Rough figures, taken from calculations and perturbed at random

Co migration by the vacancy mechanism in TaN in P-6m2 (WC-type, on Ta's site, paired with a vacancy of Ta) was studied in approximate r2SCAN, where its migration energy (within the (0 0 1) plane) equals 2.44 eV. Within approximate r2SCAN, Fe on Y moving with a neighbouring V_Y in the -3 charge state in rhombohedral YOF (unpaired electrons: 5) is found to have a hopping barrier for long-range diffusion (within the (0 0 1) plane) of 3.42 eV. Within approximate r2SCAN, interstitial Na atoms carrying total charge +1 in wurtzite AlN (remark: r2SCAN's barrier changed by +0.40 eV from the smaller supercell to the larger, so it may not be converged in the cell's size) is found to have a long-range migration barrier (within the (0 0 1) plane) of 1.18 eV. The Li_Zn–V_Zn complex carrying total charge -3 in ZnSe in F-43m (zinc-blende) was studied in approximate r2SCAN (remark: The guest and the vacancy have formal charges of one sign, so they may repel, and be kept together only by the definition), where its long-range migration barrier (in all three dimensions) equals 1.16 eV.